Machine-learning estimates, not calculations

## baddeleyite-type hafnium oxide, complex of substitutional Cu on the Hf site and substitutional Zr on the Hf site
ML-hybrid DFT (HSE06) results
binding energy E_b (positive if bound) for Fermi level at the host's own trapped hole's level: 0.04 eV

## c-silicon, complex of Cr at an interstitial site and Fe at an interstitial site
ML-estimated hybrid DFT (HSE06) results
binding energy E_b (positive if bound) for Cr_i⁺ + Fe_i⁰ -> (Cr_i-Fe_i)⁺: 0.45 eV